A fitted model's guesses for materials that may not exist (not first-principles results):

With an ML model of a learned potential, we obtain for a-Si24.2Ta6.2Sc2.3O67.3 a ρ_mass of 3.2 g/cm³.

Calculations on a-Y22.5Si14.9Sc2.8O43.6N16.1 with an ML model of a learned potential yield a ρ_mass of 4.3 g/cm³.

With an ML model of a learned potential, we obtain for amorphous Mg37Si35Sc28 oxide a ρ_mass of 3.0 g/cm³.

With an ML model of a learned potential, we obtain for amorphous La58Si40Co2 oxide a ρ_mass of 4.9 g/cm³.